Surrogate-model predictions for real and hypothetical materials (not calculations):

Zn(0001) on antifluorite-type Na₂O(111) | ML-r2SCAN+rVV10 (remark: this method failed a lab check) | work of separation 0.62 J/m²
Ni(111) on TiO2-terminated cubic perovskite-type BaTiO₃(001) | ML-r2SCAN+rVV10 (remark: this method failed a lab check) | work of separation 1.78 J/m²
Co(0001) on Mo2B(101) (CuAl2 structure) | ML-r2SCAN+rVV10 (remark: this method failed a lab check) | work of separation 4.59 J/m²
Cu(001) on ruthenium diboride-type RuB₂(110) | ML-r2SCAN+rVV10 (remark: this method failed a lab check) | work of separation 3.55 J/m²
Au(001) on Zr-terminated 211 MAX-type Zr₂SnC(0001) | ML-r2SCAN+rVV10 (remark: this method failed a lab check) | work of separation 4.33 J/m²
Ag(111) on wurtzite-type BeO(101̄0) | ML-r2SCAN+rVV10 (remark: this method failed a lab check) | work of separation 0.55 J/m²
W(110) on MgO(001) (rock salt structure) | ML-r2SCAN+rVV10 (remark: this method failed a lab check) | work of separation 0.91 J/m²
Sn(100) on Zr-terminated orthorhombic perovskite-type SrZrO₃(010) | ML-r2SCAN+rVV10 (remark: this method failed a lab check) | work of separation 0.67 J/m²
RuAl(110) on V2O5(001) (shcherbinaite structure) | ML-r2SCAN+rVV10 (remark: this method failed a lab check) | work of separation 1.41 J/m²
Zn(0001) on MoN-ended MoN(11−20) (δ-MoN structure) | ML-r2SCAN+rVV10 (remark: this method failed a lab check) | work of separation 2.11 J/m²
CoAl(110) on wurtzite-type ZnO(112̄0) | ML-r2SCAN+rVV10 (remark: this method failed a lab check) | work of separation 1.75 J/m²
Os(0001) on Ti-ended TiB2(0001) (aluminium diboride structure) | ML-r2SCAN+rVV10 (remark: this method failed a lab check) | work of separation 6.26 J/m²
CoAl(110) on Si-ended La2SiO5(010) (X1 oxyorthosilicate structure) | ML-r2SCAN+rVV10 (remark: this method failed a lab check) | work of separation 0.97 J/m²
Al(111) on V-terminated 211 MAX-type V₂AlC(0001) | ML-r2SCAN+rVV10 (remark: this method failed a lab check) | work of separation 4.09 J/m²
Al3Sc(111) on Na2O(110) (antifluorite structure) | ML-r2SCAN+rVV10 (remark: this method failed a lab check) | work of separation 1.34 J/m²
Sb(0001) on Sn-terminated orthorhombic perovskite-type SrSnO₃(010) | ML-r2SCAN+rVV10 (remark: this method failed a lab check) | work of separation 0.61 J/m²
Mo(110) on CuAl2-type Ni₂B(112) | ML-r2SCAN+rVV10 (remark: this method failed a lab check) | work of separation 4.84 J/m²
Na(110) on C-terminated ζ-Fe2N-type W₂C(110) | ML-r2SCAN+rVV10 (remark: this method failed a lab check) | work of separation 1.50 J/m²
Ag(001) on zircon-type ScPO₄(100) | ML-r2SCAN+rVV10 (remark: this method failed a lab check) | work of separation 0.56 J/m²
W(110) on ReO3(110) (rhenium trioxide structure) | ML-r2SCAN+rVV10 (remark: this method failed a lab check) | work of separation 2.78 J/m²
Cu(111) on scheelite-type SrMoO₄(112) | ML-r2SCAN+rVV10 (remark: this method failed a lab check) | work of separation 0.70 J/m²
W(110) on β-NaFeO2-type MgSiN₂(010) | ML-r2SCAN+rVV10 (remark: this method failed a lab check) | work of separation 2.59 J/m²
CoAl(110) on C(0001) (graphite type) | ML-r2SCAN+rVV10 (remark: this method failed a lab check) | work of separation 0.39 J/m²
Sr(111) on fluorite-type NiSi₂(110) | ML-r2SCAN+rVV10 (remark: this method failed a lab check) | work of separation 2.10 J/m²
Cu(111) on Y2Si2O7(111) (thortveitite structure) | ML-r2SCAN+rVV10 (remark: this method failed a lab check) | work of separation 0.81 J/m²
NiAl(110) on BaO-terminated cubic perovskite-type BaZrO₃(001) | ML-r2SCAN+rVV10 (remark: this method failed a lab check) | work of separation 0.97 J/m²
Os(0001) on α-MoB-type WB(112) | ML-r2SCAN+rVV10 (remark: this method failed a lab check) | work of separation 5.07 J/m²
Pt₃Sn(111) on Si-terminated X1 oxyorthosilicate-type La₂SiO₅(010) | ML-r2SCAN+rVV10 (remark: this method failed a lab check) | work of separation 0.90 J/m²
Al(111) on BaO-terminated cubic perovskite-type BaSnO₃(001) | ML-r2SCAN+rVV10 (remark: this method failed a lab check) | work of separation 0.81 J/m²
Rh(111) on Ti-ended CaTiO3(010) (orthorhombic perovskite structure) | ML-r2SCAN+rVV10 (remark: this method failed a lab check) | work of separation 1.66 J/m²
Na(110) on rock salt-type MgO(110) | ML-r2SCAN+rVV10 (remark: this method failed a lab check) | work of separation 1.10 J/m²
Cr(110) on O-terminated delafossite-type PtCoO₂(0001) | ML-r2SCAN+rVV10 (remark: this method failed a lab check) | work of separation 4.38 J/m²